Estimated by a model fitted to DFT

sinoite (Si2N2O), K interstitial neighboring F on the O site (K_i–F_O) | ML-predicted HSE06 (remark: shallow levels aren't counted) | transition level above valence band (0/-2) 6.16 eV
4H-SiC (space group P63mc), As on Si's site next to Mg on Si's site | surrogate HSE06 (remark: shallow levels aren't counted) | transition level above valence band (+1/0) 0.31 eV
2H-MoS2, Zr on the Mo site neighboring Ca on the Mo site (Zr_Mo–Ca_Mo) | surrogate HSE06 (remark: shallow levels aren't counted) | transition level above valence band (-1/-2) 0.38 eV
beta-Ga2O3 (space group C2/m), Br on O's site next to interstitial Cu | ML-estimated HSE06 (remark: shallow levels aren't counted) | transition level above valence band (+3/+2) 1.5 eV
alpha-Al2O3, N on the O site neighboring Fe on the Al site (N_O–Fe_Al) | surrogate HSE06 (remark: shallow levels aren't counted) | transition level above valence band (-1/-2) 5.24 eV
wurtzite AlN, Ga on the N site neighboring Ga on the Al site (Ga_N–Ga_Al) | ML-HSE06 (remark: shallow levels aren't counted) | transition level above valence band (-1/-2) 4.47 eV
o-HfO2 (space group No. 29), Si on the Hf site neighboring an O-on-Hf antisite defect (Si_Hf–O_Hf) | ML-HSE06 (remark: shallow levels aren't counted) | transition level above valence band (-1/-2) 3.31 eV
monoclinic ordered Hf0.5Zr0.5O2 (space group No. 7), Zr vacancy neighboring Al on the Hf site (V_Zr–Al_Hf), ordered arrangement of the alloy atoms | ML-estimated HSE06 (remark: shallow levels aren't counted) | transition level above valence band (0/-1) 1.21 eV
anatase TiO2 (space group No. 141), Ti vacancy neighboring Sn on the Ti site (V_Ti–Sn_Ti) | ML-HSE06 (remark: shallow levels aren't counted) | transition level above valence band (0/-4) 1.89 eV
α-quartz SiO2 (space group No. 154), Nb on the Si site neighboring F on the O site (Nb_Si–F_O) | ML-estimated HSE06 (remark: shallow levels aren't counted) | transition level above valence band (+1/0) 4.1 eV
cubic diamond (C), Li interstitial neighboring a Fe interstitial (Li_i–Fe_i) | estimated HSE06 (remark: shallow levels aren't counted) | transition level above valence band (+2/+1) 2.05 eV
zinc-blende InP (space group No. 216), Hf on the In site neighboring Ag on the In site (Hf_In–Ag_In) | ML-predicted HSE06 (remark: shallow levels aren't counted) | transition level above valence band (0/-1) 0.29 eV
wurtzite ZnO, H interstitial neighboring P on the O site (H_i–P_O) | surrogate HSE06 (remark: shallow levels aren't counted) | transition level above valence band (+2/+1) 0.45 eV
C-type Y₂O₃, selenium replacing oxygen complexed with manganese replacing yttrium | ML-estimated HSE06 (remark: shallow levels aren't counted) | transition level above valence band (+3/+2) 0.87 eV
zinc-blende GaP (space group F-43m), Al on Ga's site next to Ta on Ga's site | estimated HSE06 (remark: shallow levels aren't counted) | transition level above valence band (+2/+1) 0.81 eV
rock-salt MgO, Ti on the Mg site neighboring Be on the Mg site (Ti_Mg–Be_Mg) | surrogate HSE06 (remark: shallow levels aren't counted) | transition level above valence band (+1/0) 4.8 eV